Machine-learning estimates (not first-principles results).

SrAs2O6 in C2/c, #15; ML-DFT (r2SCAN); electronic permittivity 3.02